{"compound": "tetragonal Ba2PbO4(110) on top of orthorhombic Ca2Ga2O5(010)", "method": "ML-r2SCAN+rVV10 with HSE06 band edges", "valence band offset Ev(Ba2PbO4) − Ev(Ca2Ga2O5) [eV]": -0.27}
{"compound": "orthorhombic HfGeTe4(010) on top of rhombohedral RbDyO2(0001)", "method": "ML-r2SCAN+rVV10 with HSE06 band edges", "remark": "4f levels left out", "valence band offset Ev(HfGeTe4) − Ev(RbDyO2) [eV]": 0.31}
{"compound": "orthorhombic Zr3N4(100) on top of hexagonal ZnS(10-10) [4H polytype]", "method": "ML-r2SCAN+rVV10 with HSE06 band edges", "valence band offset Ev(Zr3N4) − Ev(ZnS) [eV]": 0.24}
{"compound": "triclinic Ca2V2O7(001) on top of cubic BP(110)", "method": "ML-r2SCAN+rVV10 with HSE06 band edges", "valence band offset Ev(Ca2V2O7) − Ev(BP) [eV]": -3.21}
{"compound": "orthorhombic SrBi2Ta2O9(100) on top of monoclinic HfSe3(001), coincidence cell 2", "method": "ML-r2SCAN+rVV10 with HSE06 band edges", "valence band offset Ev(SrBi2Ta2O9) − Ev(HfSe3) [eV]": -2.29}
{"compound": "R-3c LaAlO3(10-14) on Imma Zn2SnO4(101) [spinel (111)]", "method": "ML-r2SCAN+rVV10 with HSE06 band edges", "valence band offset Ev(LaAlO3) − Ev(Zn2SnO4) [eV]": -0.35}
{"compound": "Fm-3m LiF(100) on I-42d CuGaSe2(101)", "method": "ML-r2SCAN+rVV10 with HSE06 band edges", "valence band offset Ev(LiF) − Ev(CuGaSe2) [eV]": -4.65}
{"compound": "rhombohedral GeSb2Te4(0001) on top of cubic GaSb(110)", "method": "ML-r2SCAN+rVV10 with HSE06 band edges", "valence band offset Ev(GeSb2Te4) − Ev(GaSb) [eV]": -0.21}
{"compound": "stannite Cu2CdSnTe4(001) on top of β-Mg2Si(110)", "method": "ML-r2SCAN+rVV10 with HSE06 band edges", "valence band offset Ev(Cu2CdSnTe4) − Ev(Mg2Si) [eV]": -0.15}
{"compound": "cubic CeO2(111) on top of rhombohedral RbLuSe2(0001)", "method": "ML-r2SCAN+rVV10 with HSE06 band edges", "valence band offset Ev(CeO2) − Ev(RbLuSe2) [eV]": -2.63}
{"compound": "tetragonal Zr3GeO8(001) on top of tetragonal MgF2(100)", "method": "ML-r2SCAN+rVV10 with HSE06 band edges", "valence band offset Ev(Zr3GeO8) − Ev(MgF2) [eV]": 2.50}
{"compound": "tetragonal AgGaSe2(101) on top of tetragonal CdSnP2(101)", "method": "ML-r2SCAN+rVV10 with HSE06 band edges", "valence band offset Ev(AgGaSe2) − Ev(CdSnP2) [eV]": -0.26}
{"compound": "orthorhombic GeSe(100) on top of monoclinic PbTi3O7(001)", "method": "ML-r2SCAN+rVV10 with HSE06 band edges", "valence band offset Ev(GeSe) − Ev(PbTi3O7) [eV]": 2.06}
{"compound": "monoclinic TiS3(10-1) on top of cubic Y3Al5O12(110)", "method": "ML-r2SCAN+rVV10 with HSE06 band edges", "valence band offset Ev(TiS3) − Ev(Y3Al5O12) [eV]": 2.26}
{"compound": "Pnma SrSnO3(010) on P42/mnm SnO2(101)", "method": "ML-r2SCAN+rVV10 with HSE06 band edges", "valence band offset Ev(SrSnO3) − Ev(SnO2) [eV]": 0.06}
{"compound": "Pnma Sb2Se3(100) on P-3m1 La2O3(0001)", "method": "ML-r2SCAN+rVV10 with HSE06 band edges", "valence band offset Ev(Sb2Se3) − Ev(La2O3) [eV]": 1.24}